Surrogate-model predictions

At the surrogate HSE06 level, the Sn_Hf-Ni_i complex in polar orthorhombic HfO2 shows a binding energy (positive if they attract) (Fermi level at mid-gap) of 0.25 eV.